Machine-learning estimates, not calculations

Pnma Ir2Si(010) on P63/mmc Ti(10-11)
functional: estimated r²SCAN+rVV10
work of separation (WoS): 5.6 J m-2

BaTe (100)/SiS2 (010)
functional: estimated r²SCAN+rVV10
work of separation (WoS): 0.2 J m-2

Pb(001) on Al-ended V2AlC(0001) (211 MAX structure)
functional: estimated r²SCAN+rVV10
remark: this method has passed no lab check, and failed one on pairs that react
interfacial cleavage energy: 1.4 J m-2

NbSi2 (0001)/PtCoO2 (0001)
functional: estimated r²SCAN+rVV10
work of separation (WoS): 6.6 J m-2

Fd-3m YNi2(110) on Im-3m Ta(110)
functional: estimated r²SCAN+rVV10
work of separation (WoS): 4.2 J m-2

InGaN2 (010) [wurtzite (10-10)]/Bi2O2Se (103)
functional: estimated r²SCAN+rVV10
work of separation (WoS): 1.3 J m-2

Ta3B2 (100)/tetragonal BaTiO3 (100)
functional: estimated r²SCAN+rVV10
remark: this method failed a lab check: work of separation
work of separation (WoS): 3 J m-2

P213 CoSi(100) on C2/m Ni3Sn4(001)
functional: estimated r²SCAN+rVV10
work of separation (WoS): 2.4 J m-2

HoRh (100)/Ca3Ti2O7 (100)
functional: estimated r²SCAN+rVV10
remark: this method failed a lab check: work of separation
work of separation (WoS): 1.7 J m-2

Ga (001)/InAs (111)A
functional: estimated r²SCAN+rVV10
remark: this method failed a lab check: work of separation
work of separation (WoS): 1.3 J m-2

Nb2Se (100)/Mg (10-10)
functional: estimated r²SCAN+rVV10
work of separation (WoS): 1.4 J m-2

HfW2 (100)/Ta2GaC (0001)
functional: estimated r²SCAN+rVV10
work of separation (WoS): 5.1 J m-2

TaP (101)/Y4C5 (010)
functional: estimated r²SCAN+rVV10
work of separation (WoS): 2.8 J m-2

Hf (10-11)/In (101)
functional: estimated r²SCAN+rVV10
work of separation (WoS): 2.8 J m-2

Ti2N (110)/TiO2 (100) [P42/mnm]
functional: estimated r²SCAN+rVV10
remark: this method failed a lab check: work of separation
work of separation (WoS): 2.9 J m-2

Ge2ON2 (110)/Cs2PtC2 (10-10)
functional: estimated r²SCAN+rVV10
work of separation (WoS): 1.2 J m-2